* monoclinic Ba3 Cr3 Nb10 O37 (C2/c, no. 15): ML-r2SCAN+U and HSE06 low-frequency dielectric constant 35.9
* Pd(111)/monoclinic tungsten trioxide-structured WO3(010) interface: ML-r2SCAN+rVV10 with HSE06 band edges E_c − E_F at the interface 0.12 eV
* a-Ge24Sb23Te34S19: an ML model of a learned potential density (d) 5.13 g/cm3
* rhombohedral Ac1 Fe1 Pd2 (R-3m, no. 166): ML-DFT (PBEsol) shear elastic modulus 31.4 GPa
* rhombohedral N1 S1 Sc1 Zr1 (R3m, no. 160): ML-DFT (r2SCAN) orientation-averaged linear expansion coefficient α(300 K) 7.7 ×10⁻⁶ K⁻¹
* rhombohedral Bi2 Nb7 O25 Y3 (R3c, no. 161): ML-DFT (r2SCAN) low-frequency dielectric constant 50.8
* trigonal Ag9 Al5 Ba12 Ca1 Rh4 (P-3m1, no. 164), neutral point defect V(Ca), Ca-rich chemical potentials: ML-DFT (r2SCAN) defect formation enthalpy ΔH_f 1.56 eV
* InAsP (P content 68.75%)/AlAsSb (Sb content 68.75%) heterojunction, (001) orientation, at the in-plane lattice constant of InP: ML-HSE06 with spin–orbit coupling (remark: this method failed a lab check) band offset CBM(second layer) − CBM(first layer) 0.76 eV
* triclinic ordered Ba0.25Ca0.75O (P-1, no. 2): ML-hybrid DFT (HSE06) predicted band-gap energy 4.30 eV
* amorphous 93SiO2-7Y2O3 (mol%): ML-DFT (r2SCAN) (remark: a learned potential made the glass) predicted bandgap energy with band tails included 4.94 eV
* orthorhombic Ag4 Cu2 In3 Te6 (Pnnn, no. 48): ML-r2SCAN+rVV10 predicted band-gap energy 0.00 eV
* Ag2F(10-10)/hexagonal BN(0001) interface: ML-r2SCAN+rVV10 (remark: this method failed a lab check) ideal work of separation (W_sep) 0.48 J m⁻²
* monoclinic In4 Li2 N9 Sr2 (C2/m, no. 12): ML-DFT (r2SCAN) predicted band-gap energy 0.00 eV
* triclinic Cr7 Hg1 Mo1 Pb7 Zn8 (P-1, no. 2), (-111) facet: ML-RPBE OH adsorption energy using the revised PBE functional of Hammer, Hansen and Nørskov -0.50 eV
* amorphous 89.5SiO2-6.1Sc2O3-4.4Al2O3 (mol%): ML-hybrid DFT (HSE06) (remark: a learned potential made the glass) predicted bandgap energy with band tails included 5.91 eV
* Zr3Ir on ZnS(110): ML-r2SCAN with HSE06 band edges (remark: this method failed a lab check) E_c − E_F at the interface 0.97 eV
* amorphous P48Li28Si24 oxide: ML-r2SCAN+rVV10 (remark: a learned potential made the glass) mass per unit volume 2.44 g/cm3
* rhombohedral C2 Mg6 N2 Zn1 (R-3m, no. 166): ML-DFT (r2SCAN) B_0 99 GPa
* Sc0.8Nd0.2O0.91N0.39/monolayer MoTe2 heterojunction: ML-r2SCAN with hybrid band edges (remark: a learned potential made the glass; this method failed a lab check; 4f levels left out) conduction-band offset ΔE_c (insulator minus the semiconductor) 2.17 eV
* amorphous 35.9Al2O3-59.2SiO2-4.9La2O3 (mol%): ML-DFT (r2SCAN) (remark: a learned potential made the glass) formation energy per atom -3.08 eV atom⁻¹
* triclinic Mo3 O24 Sb6 Y4 (P-1, no. 2), (001) facet, from the bulk band edges: ML-r2SCAN+U ionization potential 6.44 eV
* ZnCdSe (Zn content 37.5%)/In0.3125Al0.375Ga0.3125As heterojunction, (001) orientation, at the in-plane lattice constant of GaAs: ML-HSE06 with spin–orbit coupling (remark: this method failed a lab check) band offset VBM(first layer) − VBM(second layer) -0.64 eV
* monoclinic Ge1 O3 Zn2 (Cm, no. 8): ML-hybrid DFT (HSE06) formation energy -1.36 eV atom⁻¹
* rhombohedral Cr3 N1 Sc4 (R-3m, no. 166), (10-14) facet: ML-DFT (r2SCAN) r²SCAN adsorption energy of F -3.17 eV
* CaSnO3/LaYO3 on La0.5Bi0.5ScO3(001): an ML model of a dielectric-dependent hybrid with spin–orbit coupling (remark: this method failed a lab check) band offset CBM(second layer) − CBM(first layer) 2.99 eV
* CuPd(110)/V-terminated A15-structured V3Si(001) interface: ML-r2SCAN+rVV10 (remark: this method failed a lab check) separation work 4.09 J m⁻²
* hexagonal Al3 Mg2 Pd18 Pt9 Th1 (P6/mmm, no. 191): ML-DFT (r2SCAN) B_0 183 GPa
* K3VO3S (P21/m), Mn on V's site, in the growth that favours it most: ML-r2SCAN with HSE06 band edges (remark: further charges may be stable) formation energy for E_F in the middle of the band gap 1.01 eV
* tetragonal Au1 Hf1 In2 (P4/mmm, no. 123): ML-DFT (r2SCAN) formation energy -0.30 eV atom⁻¹
* copper (Cu), dilute Sb dopant: ML-DFT (r2SCAN) solution energy referenced to the solute's elemental chemical potential 0.85 eV
* TaO2(100)/Ba2PbO4(112) interface: ML-r2SCAN+rVV10 (remark: this method failed a lab check) ideal work of separation (W_sep) 2.45 J m⁻²
* cubic iridium (Ir) (Fm-3m, no. 225), dilute Fe dopant: ML-DFT (r2SCAN) solution energy referenced to the solute's elemental chemical potential -0.38 eV